All results below come from a machine-learned surrogate that estimates what the named method would give; none is a calculation or measurement. Some random noise has been added.

Based on estimated HSE06 hybrid DFT, the sequential binding energy (energy with which the preformed neutral cluster holds one further neutral interstitial) for diamond-cubic Ge containing one Nb atom in an interstitial position attached to the dopant-decorated vacancy BiV is estimated at about 3.2 eV.
The value we adopt for the estimated HSE06 hybrid DFT capture energy (drop in energy on adding one neutral interstitial to the neutral cluster) of interstitial vanadium attached to a vacancy whose nearest neighbours include two Sb in Ge is 2.56 eV.
Estimated binding energy (positive if they attract) (between neutral defects) for a substitutional Re impurity at the Ge site neighboring a Pd interstitial defect in zinc-blende Si0.5Ge0.5 (an ordered alloy) (estimated HSE06 hybrid DFT): about 1.4 eV.
Here the interfacial dopant segregation energy for C on a host lattice site at the plane of contact between YSn3 and SiGe(100) (remark: an idealized interface) is given by estimated r2SCAN meta-GGA as -0.5 eV.
Q: What is the estimated r2SCAN meta-GGA relaxed separation work (lower of the values for leaving the impurity on the film or on the substrate) for hafnium oxide (111) (baddeleyite type) coated with molybdenum(110), with 1.0e15 atoms/cm² of N at the boundary (remark: not checked against measurements)? A: about 0.3 J/m2.
If you need the binding energy E<sub>b</sub> (neutral pair from neutral constituents, energy cost of separating the pair) for the carbon-arsenic pair (CGe–AsSi) in zinc-blende SiGe (an ordered alloy), estimated HSE06 hybrid DFT gives 0.0 eV.
In estimated HSE06 hybrid DFT, the E$_{bind}$ (neutral pair from neutral constituents, energy released on pairing) associated with the Be-Sb pair (Be$_{\mathrm{Zn}}$–Sb$_{\mathrm{Se}}$) in zinc-blende ZnSe (#216) is about 0.76 eV.
In the case of the B interstitial at the interface of Zr3Si2 (U3Si2 type) on germanium(111) (remark: an idealized interface), the segregation energy (minimum dopant energy over interface sites minus its energy within the semiconductor) from estimated r2SCAN meta-GGA is about -3.9 eV.
The estimated r²SCAN+rVV10 value of the impurity-modified work of separation for a film of titanium nitride (001) on Ti-terminated 211 MAX-structured Ti2AlC(0001) with 1/3 ML of O at the interface (remark: this method has passed no lab check, and failed one on pairs that react) is about 1.4 J/m2.
